# A fitted model's guesses

With ML-r2SCAN+rVV10, we obtain for fcc Al(100) deposited on α-Bi2Ti4O11(100) (remark: this method failed a lab check) an interfacial work of separation of 1.00 J/m^2. With ML-r2SCAN+rVV10 with HSE06 band edges, we obtain for Fe(110) on Ca-ended CaSnO3(010) (orthorhombic perovskite structure) a Schottky barrier Φn of 0.27 eV. Calculations on Cu(111)/Hf-terminated SrHfO3(010) with ML-r2SCAN+rVV10 with HSE06 band edges yield a Schottky barrier Φn of 2.58 eV. Calculations on As2BaF12 (P-1) (at 300 kelvin) with ML-r2SCAN+rVV10 yield a lattice contribution to thermal conductivity in the isotopically pure limit of 0.99 W m⁻¹ K⁻¹. Calculations on Fe(110) on Y2Si2O7(111) (thortveitite structure) with ML-r2SCAN+rVV10 with HSE06 band edges yield a Schottky barrier Φn of 2.19 eV. Calculations on RbK2BAs2 (C2/c) with ML-HSE06 hybrid DFT yield a predicted band gap of 2.17 eV. Calculations on intermetallic Sr5AuAl2 (P42/mmc) with ML-r2SCAN meta-GGA yield a predicted band gap of 0.00 eV. With ML-r2SCAN meta-GGA, we obtain for Cu18Sn5B8As15Rh6 (P4mm) a predicted band gap of 0.00 eV.